Al vacancy hopping in ordered AlP0.75As0.25 in P-43m, No. 215 (ion charge: 3, path: the easiest) was studied in ML-HSE06 on a learned potential's paths, where its migration energy equals 1.75 eV.
Within ML-r²SCAN+U, Ba2Co3Cu4Bi3O12 in R-3m is found to have a predicted energy gap of 1.16 eV.